Machine-learning estimates, not calculations

| crystal | theory | remark | result |
|---|---|---|---|
| Fd-3m MgIn2S4(100) on Cmc21 Ca3Ti2O7(100) | ML-estimated r2SCAN+rVV10 | - | interface separation energy 0.61 J/m2 |
| cubic TiW (100) [bcc (100)] with a L10 NbIr (110) overlayer | ML-estimated r2SCAN+rVV10 | - | interface separation energy 4.81 J/m2 |
| orthorhombic LaRh (111) with an orthorhombic Cu₃Sn (100) overlayer | ML-estimated r2SCAN+rVV10 | - | interface separation energy 2.04 J/m2 |
| cubic CdF₂ (111) with a rhombohedral Ba₂NF (0001) overlayer | ML-estimated r2SCAN+rVV10 | - | interface separation energy 1.34 J/m2 |
| cubic RuSi (100) with a cubic NbC (100) overlayer | ML-estimated r2SCAN+rVV10 | this method failed a lab check: work of separation | interface separation energy 2.43 J/m2 |
| tetragonal W₂B (211) with a hexagonal Mo₂GaC (0001) overlayer | ML-estimated r2SCAN+rVV10 | - | interface separation energy 5.91 J/m2 |
| Zr (0001)/PtSi (210) | ML-estimated r2SCAN+rVV10 | this method has passed no lab check, and failed one on pairs that react | work of interfacial separation per unit area 3.73 J/m2 |
| P63/mmc TaS2(0001) on Fm-3m Al(110) | ML-estimated r2SCAN+rVV10 | - | interface separation energy 1.56 J/m2 |
| tetragonal Zr₂Si (101) with a bcc Li (111) overlayer | ML-estimated r2SCAN+rVV10 | - | interface separation energy 1.83 J/m2 |
| hexagonal TiSe (101̄0) with a tetragonal TaO₂ (100) overlayer | ML-estimated r2SCAN+rVV10 | - | interface separation energy 0.67 J/m2 |
| cubic TiNiSn (110) with a D03 Fe₃Al (100) overlayer | ML-estimated r2SCAN+rVV10 | this method failed a lab check: work of separation | interface separation energy 3.44 J/m2 |
| MAX-phase Ti₂AlN (0001) with a hexagonal Tb (0001) overlayer | ML-estimated r2SCAN+rVV10 | - | interface separation energy 3.14 J/m2 |
| B1 KI (100) with a cubic TiC (100) overlayer | ML-estimated r2SCAN+rVV10 | this method failed a lab check: work of separation | interface separation energy 0.27 J/m2 |
| Sn (100)/TiAl-terminated Ti₃AlN (111) | ML-estimated r2SCAN+rVV10 | this method has passed no lab check, and failed one on pairs that react | work of interfacial separation per unit area 2.65 J/m2 |
| orthorhombic Rb₂PtS₂ (001) with a tetragonal Nb₃Si (100) overlayer | ML-estimated r2SCAN+rVV10 | this method failed a lab check: work of separation | interface separation energy 0.85 J/m2 |
| orthorhombic V₃B₄ (001) with an orthorhombic ZrPtGe (100) overlayer | ML-estimated r2SCAN+rVV10 | - | interface separation energy 4.11 J/m2 |